P63/mmc Hf(0001) on Fm-3m CrN(100) by ML-r2SCAN+rVV10 (remark: this method failed a lab check) -> work of separation 3.84 J/m²